Rough figures, taken from calculations and perturbed at random

According to approximate HSE06, gallium at an aluminum site in corundum (Al2O3) (remark: some electrons of Ga_Al(-2) may be the host's own) has a distance of the 0/-2 level below the conduction band of 0.88 eV.
According to approximate HSE06, Y occupying one Hf site paired with an empty O lattice site at nearest-neighbour distance in ferroelectric orthorhombic HfO2 has a charge-conserving binding energy for Y_Hf(-1) + v_O(0) → Y_Hf–v_O(-1) of -0.26 eV.
According to approximate r2SCAN, mobile interstitial Fe in charge state 0 in SiC (3C, unpaired electrons: 2) has a migration enthalpy (in all three dimensions) of 2.86 eV.
According to approximate HSE06, In on Ga's site next to Mg on Ga's site in zinc-blende GaAs has a complex binding energy with E_F at the conduction band's bottom of -0.03 eV.
According to approximate HSE06, F on O's site next to Ge on Si's site in α-quartz SiO2 (remark: the host may rearrange around F_O(0)) has a binding energy in the neutral charge state of 1.55 eV.